Estimates, from a fitted model

Each compound, then its ML-estimated bandgap [eV]
In$_{0.6}$Ga$_{0.8}$As$_{0.4}$P$_{0.2}$, 0.69
Rb$_{1.1}$Sc$_{0.0485}$In$_{0.9215}$Pd$_{0.14}$Pt$_{0.83}$S$_{2.96}$, 1.83
Cs$_4$HgSe$_{3.4}$Si$_{0.6}$HO$_{0.5}$, 2.22
Bi$_2$CaS$_{10}$Ti$_3$, 0.87
NaNdO$_4$Ti, 3.93
KErHgSe3, 2.36
Bi$_3$DyS$_6$, 0.94
AgBaPrSe$_3$, 2.08
Cd$_4$N$_4$Si, 1.44
Ag$_9$B$_4$Rb$_4$S$_{12}$, 2.63
orthorhombic CuFHgS (Pbam, #55), 2.00
monoclinic CdCs$_2$Ge$_2$Se$_6$ (Cc, #9), 2.22
Ba2NaLi3S5, 2.84
cubic Al$_{0.08}$Ga$_{0.92}$As (F-43m, #216), 1.52
FeN$_2$Si, 2.00
LaRh$_{0.75}$Mn$_{0.25}$O$_3$, 0.94